ML estimates (not first-principles results):

We ran ML-r²SCAN on amorphous Sn-Si-O (cation ratio Sn:Si = 87:13) (remark: a learned potential made the glass) and found that its low-frequency dielectric constant is 13.
When amorphous S-Ta-Ge (32 at.% Ta and 28 at.% Ge, balance S) is calculated with ML-r²SCAN (remark: a learned potential made the glass), the low-frequency dielectric constant is 19.